These calculated values have been blurred a little, so none is exact.

Evaluating the vacancy formation energy for Au migration by the vacancy mechanism in Ti (P63/mmc, hcp, on Ti's site, paired with a vacancy of Ti) with approximate r2SCAN meta-GGA gives 2.46 eV.
For a system consisting of vacancy-mediated zinc diffusion on the tungsten sublattice in cubic W (Im$\bar{3}$m, bcc), the approximate r2SCAN meta-GGA vacancy formation energy is about 3.8 eV.
The approximate r2SCAN meta-GGA prediction for the vacancy formation energy of vacancy-mediated cobalt diffusion on the copper sublattice in cubic Cu (Fm$\bar{3}$m, fcc) is about 1.5 eV.
Applied to Ag migration by the vacancy mechanism in Mo (Im-3m, bcc, on Mo's site, paired with a vacancy of Mo), approximate r2SCAN meta-GGA gives the vacancy formation energy as about 2.93 eV.
In the case of vacancy-mediated magnesium diffusion on the molybdenum sublattice in cubic Mo (Im$\bar{3}$m, bcc), the vacancy formation energy from approximate r2SCAN meta-GGA is 2.70 eV.
Property: vacancy formation energy; system: Pd migration by the vacancy mechanism in Au (Fm-3m, fcc, on Au's site, paired with a vacancy of Au); approximate r2SCAN meta-GGA value: 0.3 eV.
The approximate r2SCAN meta-GGA result for the vacancy formation energy of vacancy-mediated gold diffusion on the nickel sublattice in cubic Ni (Fm$\bar{3}$m, fcc) is about 1.65 eV.
The approximate r2SCAN meta-GGA value of the vacancy formation energy for vacancy-mediated tungsten diffusion on the niobium sublattice in cubic Nb (Im$\bar{3}$m, bcc) is 2.98 eV.
The vacancy formation energy obtained with approximate r2SCAN meta-GGA for vacancy-mediated indium diffusion on the gold sublattice in cubic Au (Fm$\bar{3}$m, fcc) is about 0.6 eV.
The approximate r2SCAN meta-GGA value of the vacancy formation energy for vacancy-mediated germanium diffusion on the tantalum sublattice in cubic Ta (Im$\bar{3}$m, bcc) is about 3.69 eV.
For vacancy-mediated niobium diffusion on the rhodium sublattice in cubic Rh (Fm$\bar{3}$m, fcc), the vacancy formation energy at the approximate r2SCAN meta-GGA level of theory is about 1.78 eV.
Note that the approximate r2SCAN meta-GGA vacancy formation energy for vacancy-mediated copper diffusion on the niobium sublattice in cubic Nb (Im$\bar{3}$m, bcc) is 2.42 eV.
According to approximate r2SCAN meta-GGA, the vacancy formation energy for vacancy-mediated ruthenium diffusion on the tantalum sublattice in cubic Ta (Im$\bar{3}$m, bcc) equals about 2.94 eV.
The vacancy formation energy that approximate r2SCAN meta-GGA assigns to Cu migration by the vacancy mechanism in W (Im-3m, bcc, on W's site, paired with a vacancy of W) is about 3.50 eV.
For vacancy-mediated manganese diffusion on the molybdenum sublattice in cubic Mo (Im$\bar{3}$m, bcc), the approximate r2SCAN meta-GGA vacancy formation energy is 2.9 eV.
In the case of vacancy-mediated chromium diffusion on the tungsten sublattice in cubic W (Im$\bar{3}$m, bcc) (remark: The final single points moved r2SCAN's barrier by +0.25 eV, so it depends on the k-points, or on which electronic state a run finds), the vacancy formation energy from approximate r2SCAN meta-GGA is about 3.47 eV.
According to approximate r2SCAN meta-GGA, the vacancy formation energy for Ge migration by the vacancy mechanism in Au (Fm-3m, fcc, on Au's site, paired with a vacancy of Au) equals 0.04 eV.
Here the vacancy formation energy for vacancy-mediated palladium diffusion on the gold sublattice in cubic Au (Fm$\bar{3}$m, fcc) is given by approximate r2SCAN meta-GGA as 0.47 eV.
